{"compound": "intermetallic MnRh4Pt4", "space_group": "#139", "method": "ML-DFT-r2SCAN", "interband imaginary permittivity ε″ at 0.5 eV": 178}